Surrogate-model predictions

Calculations on As on Hf's site next to Lu on Hf's site in HfO2 (Pca21) with ML-estimated HSE06 (remark: shallow levels aren't counted) yield a transition level ε(2-/4-) measured down from the CBM of 1.08 eV. Calculations on Ba on Al's site next to Ga on Al's site in θ-Al2O3 (C2/m) with ML-estimated HSE06 yield an E_bind (energy cost of separating the pair) for Ba_Al⁺ + Ga_Al⁰ ⇌ (Ba_Al-Ga_Al)⁺ of 0.12 eV. With ML-estimated HSE06, we obtain for the K–Al complex (KC–AlSi) in 4H-SiC (remark: shallow levels aren't counted) a transition level ε(0/-) measured from the VBM of 1.86 eV.